intermetallic LaRhSn (C2/m) / ML-DFT-r2SCAN / density 8.3 g/cm³
intermetallic Y4SnPd3Pt2 (Pm) / ML-DFT-r2SCAN / density 9 g/cm³